# A fitted model's guesses for possibly hypothetical materials

According to ML-r2SCAN+rVV10, a-Sn₀.₆₅Zn₀.₂Hf₀.₁₅Ox (remark: a learned potential made the glass) has a Young's modulus (Y) of 127 GPa.
At the ML-r2SCAN level, BiLu₃B₄O₁₂ (R3) (temperature: 300) shows a directionally averaged lattice thermal conductivity κl at 300 K for a monoisotopic composition (Peierls–Boltzmann equation, r2SCAN) of 2.33 W/(m K).
According to ML-r2SCAN+rVV10, Tl3La2YS6 (C2/m) has an E_f of -1.75 eV per atom.
At the ML-r2SCAN+rVV10 level, KLi4TaTeO7 (P-1) shows an incompressibility of 63 GPa.
At the ML-r2SCAN level, Ga3La on amorphous Al2O3 with 4.5 O/nm² between them (remark: a learned potential made the glass; this method failed a lab check) shows a gate electrode EWF of 3.78 eV.
According to an ML model of the study of adsorption in HSE06+D4 (starting from r2SCAN's structures), the (001) facet of Fe₂Te₃S₁₂ (P2₁/c) has a HSE06-D4 adsorption energy of OH of 1.06 eV.
At the ML-r2SCAN+rVV10 with HSE06 band edges level, tetragonal Rb₂HgO₂(001)/orthorhombic La₄O₄Se₃(100) shows a band offset VBM(Rb₂HgO₂) − VBM(La₄O₄Se₃) of -0.78 eV.
At the ML-r2SCAN level, Bi₂CuGd (P4/nmm) shows a plasma energy ħω_p of 4.71 eV.
At the ML-r2SCAN level, TiLaCN (R3m) shows an incompressibility of 169 GPa.
According to ML-r2SCAN+rVV10, neutral V_Bi in BiYS₃ (R3m) (Bi-rich) has a defect formation energy of 3.71 eV.
According to ML-HSE06, CaSn2(OH)6 (R-3) has an estimated band-gap energy of 3.79 eV.
At the ML-r2SCAN level, the (011̄5) facet of Pt₂NiGe₄ (R3̄m) shows a specific surface energy of 1.00 J m-2.